Surrogate-model predictions for possibly hypothetical materials (not first-principles results):

## LiC(101) (Immm)/Nd2S3(100) (Pnma) interface
ML-r2SCAN+rVV10 with HSE06 band edges results
remark: 4f levels left out
valence band lineup (LiC measured from Nd2S3): -1.1 eV

## BP(110) (F-43m)/BaSi2O5(100) (Pnma) interface
ML-r2SCAN+rVV10 with HSE06 band edges results
valence band lineup (BP measured from BaSi2O5): 0.3 eV